Output of a DFT surrogate for real and hypothetical materials.

| Crystal | Space group | Case | Functional | Remark | Result |
|---|---|---|---|---|---|
| NaLi3SiO4 | I41/a | V on Li's site | ML-r2SCAN with HSE06 band edges | further charges may be stable | (+/0) defect level above the top of the valence band 5.14 eV |
| interface between PdSn4 and BeTe(001) | - | - | ML-r2SCAN meta-GGA | - | interfacial energy 0.54 J/m^2 |
| IrGdO4 | I41md | - | ML-HSE06 hybrid DFT | - | estimated bandgap 0.95 eV |
| MgAl2GeP4 | I-42m | (102) surface | ML-r2SCAN+rVV10 | - | valence band maximum below the vacuum level 5.69 eV |